# Estimates from a network trained on simulations for real and hypothetical materials (not first-principles results)

When La₂CoGaC (space group P4/mmm) is calculated with ML-r²SCAN, the largest intraband plasma frequency is 2.94 eV.
We ran ML-r2SCAN+rVV10 and r2SCAN on ordered Cs₂KVSe₀.₅S₃.₅ (space group P1) and found that its conduction-band Fröhlich electron–phonon coupling constant is 5.9.